Task: estimate the ML-r²SCAN+rVV10 result for CaSeS (P1).
Answer: hole effective mass m$_{h}$* 0.76 m0